# A fitted model's guesses for known or invented materials

According to ML-r2SCAN, the (041) surface of ZrGa (Cmcm) has a surface formation energy of 1.83 J/m2.
According to ML-r2SCAN, the (010) surface of BaAl2O4 (Pna21) has a surface formation energy of 1.37 J/m2.